Estimates, from a fitted model

# ML-estimated elastic modulus E [GPa]; ML-estimated coefficient of thermal conductivity [W/m·K]; ML-estimated formation enthalpy [eV/atom]; ML-estimated characteristic Debye temperature [kelvins]; ML-estimated volume per atom [Å³ per atom]
DyHo2TaO7: 210 1.1 -3.72 426 13.16
Nb0.7Co2.3: 250 28 -0.16 431 12.26
SrSc2Bi2O7: 130 1.3 -2.65 357 14.07
Cr0.9Fe0.1: 280 13 0.07 571 12.03
Pd7Rh (space group Fm-3m): 160 59 0.01 289 14.65
La0.98Ga0.02N: 160 3.8 -1.57 356 18.28
MnAlPd2: 110 40 -0.67 275 14.63
Ni4P2Pd: 150 14 -0.54 347 11.72